Machine-learning estimates, not calculations

2H-MoS2 (P63/mmc), substitutional aluminum on the molybdenum sublattice next to an oxygen atom at an interstitial site by surrogate HSE06 → binding energy (positive if they attract) (Al_Mo(-1) + O_i(0) + h⁺ → Al_Mo–O_i(0)) 0.49 eV
Si2N2O (Cmc21), B interstitial in charge state +1, orthorhombic by ML-r2SCAN → migration enthalpy 1.64 eV
monoclinic HfO2, P substituting for O next to Ta replacing a Hf atom by surrogate HSE06 (remark: shallow levels aren't counted) → transition level above valence band (-1/-2) 5.29 eV
silicon, Ag atom occupying a Si site next to an extra, interstitial Ni atom by surrogate HSE06 → binding energy, neutral complex from neutral partners 0.8 eV